Surrogate-model predictions

According to estimated HSE, Lu_Si-Ag_Si in ZrSiO₄ (space group I4₁/amd) (remark: shallow levels aren't counted) has a transition level above valence band (0/-1) of 1.15 eV. According to ML-predicted HSE, Kᵢ-Si_B in zinc-blende BAs has a binding energy (positive if they attract) (Si_B(+1) + K_i(+1) + 2 e⁻ → Si_B–K_i(0)) of -0.01 eV. According to ML-estimated HSE, Fe on Ga's site next to P on Ga's site in beta-Ga2O3 (space group C2/m) has a binding energy (positive if they attract) (Fermi level at the host's own trapped hole's level) of -0.34 eV. At the surrogate HSE level, Ga on La's site next to interstitial H in hexagonal La2O3 (space group P-3m1) (remark: shallow levels aren't counted) shows a transition level above valence band (+1/-1) of 3.38 eV. According to ML-estimated r²SCAN, migration of the titanium interstitial in 4H-SiC (4+ charge state) has a migration barrier of 2.54 eV. At the ML-estimated HSE level, Re on Hf's site next to interstitial Be in monoclinic HfO2 (space group P21/c) shows a binding energy (positive if they attract) (Re_Hf(+3) + Be_i(+2) → Re_Hf–Be_i(+5)) of -1.14 eV. According to ML-HSE, Ta_In-Ga_In in bixbyite In₂O₃ has a binding energy (positive if they attract) (Fermi level at mid-gap) of 0.12 eV. At the ML-predicted HSE level, Sr_Zn-Ga_Zn in indium gallium zinc oxide (InGaZnO₄) (space group P2/m) (an ordered alloy) shows a binding energy (positive if they attract) (Ga_Zn(+1) + Sr_Zn(0) → Ga_Zn–Sr_Zn(+1)) of 0.07 eV. At the surrogate HSE level, Ti_Zr-Ag_Zr in m-ZrO₂ shows a binding energy (positive if they attract) (between neutral defects) of 0.35 eV. According to ML-estimated HSE, La_Hf-In_Si in hafnon (HfSiO₄) has a binding energy (positive if they attract) (In_Si(0) + La_Hf(+1) → In_Si–La_Hf(+1)) of 0.23 eV. According to surrogate HSE, Y_Mg-Y_Mg in B1 MgO has a binding energy (positive if they attract) (Y_Mg(+1) + Y_Mg(+1) → Y_Mg–Y_Mg(+2)) of -0.5 eV. At the ML-estimated HSE level, Fe_Ga-Be_Ga in ZB GaAs shows a binding energy (positive if they attract) (between neutral defects) of 0.13 eV. According to ML-estimated HSE, Be on Al's site next to interstitial O in alpha-Al2O3 (space group R-3c) (remark: shallow levels aren't counted) has a transition level above valence band (+2/+1) of 0.5 eV. According to estimated HSE, La on Si's site next to Zn on Si's site in diamond cubic Si (space group Fd-3m) has a binding energy (positive if they attract) (between neutral defects) of 2.26 eV. At the surrogate HSE level, Ga on O's site next to Se on O's site in anatase TiO2 (space group I41/amd) (remark: shallow levels aren't counted) shows a transition level below conduction band (+1/0) of 0.77 eV. According to estimated HSE, B on Al's site next to Sr on Al's site in wurtzite AlN (space group P63mc) (remark: shallow levels aren't counted) has a transition level below conduction band (+2/+1) of 5.52 eV. At the ML-predicted HSE level, Re_B-Cl_N in hexagonal BN shows a binding energy (positive if they attract) (between neutral defects) of 3.26 eV. At the surrogate HSE level, Fe on In's site next to Lu on In's site in zinc-blende InP (space group F-43m) (remark: shallow levels aren't counted) shows a transition level above valence band (0/-1) of 0.73 eV. At the ML-HSE level, a defect pair of a substitutional vanadium atom and a substitutional silver atom in C (space group Fd3̄m) (remark: shallow levels aren't counted) shows a transition level above valence band (-1/-2) of 3.94 eV. At the ML-HSE level, Naᵢ-Coᵢ in ordered Hf₀.₅Zr₀.₅O₂ (space group Pc) (an ordered alloy) shows a binding energy (positive if they attract) (Co_i(+2) + Na_i(+1) → Co_i–Na_i(+3)) of -0.25 eV. According to ML-predicted r²SCAN, migration of the barium interstitial in bulk 2H-MoS₂ (2+ charge state) has a migration barrier of 1.45 eV. At the ML-predicted HSE level, a defect pair of the vanadium interstitial and arsenic at the silicon position in alpha-quartz SiO₂ (space group P3₂21) (remark: shallow levels aren't counted) shows a transition level below conduction band (+1/0) of 3.24 eV. At the ML-estimated HSE level, Naᵢ-Coᵢ in 2H-WS₂ shows a binding energy (positive if they attract) (Co_i(0) + Na_i(+1) + e⁻ → Co_i–Na_i(0)) of 0.05 eV. According to ML-estimated r²SCAN, migration of the boron interstitial in orthorhombic Si₂N₂O (1+ charge state) has a migration barrier of 1.39 eV.